Cr (110) in contact with ZrO2-terminated BaZrO₃ (001) (cubic perovskite type) | ML-r²SCAN+rVV10 with HSE06 band edges | electron barrier: 0.96 eV
Pd (111) in contact with NaF (001) (rock salt type) | ML-r²SCAN+rVV10 with HSE06 band edges | electron barrier: 4.70 eV
Ce (001) in contact with PbWO₄ (101) (scheelite type) | ML-r²SCAN+rVV10 with HSE06 band edges | electron barrier: 0.93 eV
Cu (001) in contact with CdF₂ (111) (fluorite type) | ML-r²SCAN+rVV10 with HSE06 band edges | electron barrier: 0.42 eV
Ag(001) on SrSnO3(001) (orthorhombic perovskite structure) | ML-r²SCAN+rVV10 with HSE06 band edges | electron barrier: 0.44 eV
Re(0001) on HfO2(001) (baddeleyite structure) | ML-r²SCAN+rVV10 with HSE06 band edges | electron barrier: 1.80 eV
Tl (0001) in contact with CaTiO₃ (001) (orthorhombic perovskite type) | ML-r²SCAN+rVV10 with HSE06 band edges | electron barrier: 0.26 eV
Pd(111) on Ta2O5(111) (B-type pentoxide structure) | ML-r²SCAN+rVV10 with HSE06 band edges | electron barrier: 1.67 eV
Os (0001) in contact with Sr-terminated SrZrO₃ (010) (orthorhombic perovskite type) | ML-r²SCAN+rVV10 with HSE06 band edges | electron barrier: 2.12 eV
Ru (0001) in contact with ZrO2-terminated BaZrO₃ (001) (cubic perovskite type) | ML-r²SCAN+rVV10 with HSE06 band edges | electron barrier: 1.79 eV
Sn (100) in contact with CaWO₄ (112) (scheelite type) | ML-r²SCAN+rVV10 with HSE06 band edges | electron barrier: 1.27 eV
Li(110) on SiO2(001) (α-cristobalite structure) | ML-r²SCAN+rVV10 with HSE06 band edges | electron barrier: 2.09 eV
Bi(0001) on Y2Si2O7(110) (thortveitite structure) | ML-r²SCAN+rVV10 with HSE06 band edges | electron barrier: 3.09 eV
Ag (001) in contact with NaTaO₃ (120) (orthorhombic perovskite type) | ML-r²SCAN+rVV10 with HSE06 band edges | electron barrier: 0.04 eV
Sn (100) in contact with BeAl₂O₄ (101) (olivine type) | ML-r²SCAN+rVV10 with HSE06 band edges | electron barrier: 4.57 eV
Au (001) in contact with BaO (001) (rock salt type) | ML-r²SCAN+rVV10 with HSE06 band edges | electron barrier: 2.30 eV